Machine-learning estimates, not calculations

With ML-estimated HSE06 hybrid DFT, we obtain for As_Zr–In_Hf in monoclinic HfZrO4 (HZO) in No. 7 (compositionally ordered alloy) (remark: shallow levels aren't counted) a transition level below conduction band (0/-2) of 1.99 eV.
With surrogate HSE06 hybrid DFT, we obtain for Hf_Al–Sr_Al in θ-aluminum oxide in No. 12 (remark: shallow levels aren't counted) a transition level below conduction band (+2/+1) of 6.23 eV.